According to ML-DFT (r2SCAN), GaRh<sub>4</sub> [#44] has a density of states at the Fermi level with spin-orbit coupling of 1.05 per eV per atom.